Among its properties, Th<sub>3</sub>Pt<sub>5</sub> has an ML-estimated enthalpy of formation from the elements of -1.11 eV/atom.